Estimates for ideal, clean interfaces

hexagonal Co(10-11)/Ca₃PN(100) stack; ML-estimated r2SCAN+rVV10 (remark: this method failed a lab check: work of separation); work of separation: 1.86 J/m²
PdCu₃(111)/Os(10-11) stack; ML-estimated r2SCAN+rVV10; work of separation: 4.43 J/m²
P-3m1 La2O2S(0001) on P4/nmm LiOH(001); ML-estimated r2SCAN+rVV10; work of separation: 0.72 J/m²
AuSn(10-10)/Y₂BiO₂(103) stack; ML-estimated r2SCAN+rVV10; work of separation: 0.89 J/m²
Cr(100)/Ca₄As₂O(103) stack; ML-estimated r2SCAN+rVV10 (remark: this method failed a lab check: work of separation); work of separation: 1.49 J/m²
P4132 Nb3Al2C(110) on Fm-3m Co2FeSi(110); ML-estimated r2SCAN+rVV10; work of separation: 4.3 J/m²
LiGa(100)/Zr₉S₂(001) stack; ML-estimated r2SCAN+rVV10; work of separation: 2.58 J/m²
Cd(10-10)/RuSb₂(010) stack; ML-estimated r2SCAN+rVV10 (remark: this method failed a lab check: work of separation); work of separation: 1.24 J/m²